monolayer WS2 supported on TiS2 by ML-r²SCAN+rVV10 with HSE06 band edges (remark: this method failed a lab check) => electron barrier 1.90 eV
monolayer BiOCl supported on Rh(111) by ML-r²SCAN+rVV10 with HSE06 band edges (remark: this method failed a lab check) => electron barrier -0.11 eV
monolayer InSe on Rh(111) by ML-r²SCAN+rVV10 with HSE06 band edges (remark: this method failed a lab check) => electron barrier 0.52 eV
monolayer SnS2 supported on HfN(100) by ML-r²SCAN+rVV10 with HSE06 band edges (remark: this method failed a lab check) => electron barrier 0.20 eV
monolayer TiS3 on Pd(110) by ML-r²SCAN+rVV10 with HSE06 band edges (remark: this method failed a lab check) => electron barrier 0.35 eV
monolayer PdS2 supported on Cu(110) by ML-r²SCAN+rVV10 with HSE06 band edges (remark: this method failed a lab check) => electron barrier 0.57 eV
monolayer PdS2 on RhTe2 by ML-r²SCAN+rVV10 with HSE06 band edges (remark: this method failed a lab check) => electron barrier 0.96 eV
monolayer HfS2 on As(01-12) by ML-r²SCAN+rVV10 with HSE06 band edges (remark: this method failed a lab check) => electron barrier 0.25 eV